Learned estimates of DFT results for real and hypothetical materials (not calculations):

We ran ML-HSE06 hybrid DFT on CoN₂Sn (Pna2₁) and found that its estimated energy gap is 1.3 eV.
When Ba₃LiPb₃ (C2/m) is calculated with ML-HSE06 hybrid DFT, the estimated energy gap is 0.0 eV.
We ran ML-HSE06 hybrid DFT on AlCdGeInN₄ (Pc) and found that its estimated energy gap is 2.5 eV.
We ran ML-GW (G0W0@HSE06) on C₇Mg₁₆Sn (Fm3̄m) and found that its estimated energy gap is 0.9 eV.
We ran ML-HSE06 hybrid DFT on PbS₇Ta₂ (C2/m) and found that its estimated energy gap is 0.1 eV.
When Ge₄Na₃Te (R3̄c) is calculated with ML-HSE06 hybrid DFT, the estimated energy gap is 0.9 eV.
We ran ML-HSE06 hybrid DFT on S₁₃Sb₅SnTa₂ (F4̄3m) and found that its estimated energy gap is 0.0 eV.
We ran ML-HSE06 hybrid DFT on B₂Ni₃Pt₄ (P4/nmm) and found that its estimated energy gap is 0.0 eV.
When Cs₂HAsO₄·2H₂O (P2₁/c) is calculated with ML-HSE06 hybrid DFT, the estimated energy gap is 6.1 eV.
When Ca₂O₁₀P₂U (C2/m) is calculated with ML-HSE06 hybrid DFT, the estimated energy gap is 4.1 eV.
We ran ML-HSE06 hybrid DFT on CaCo₂LaN₂ (P4̄m2) and found that its estimated energy gap is 0.0 eV.
We ran ML-HSE06 hybrid DFT on F₆MoV (R3̄m) and found that its estimated energy gap is 2.6 eV.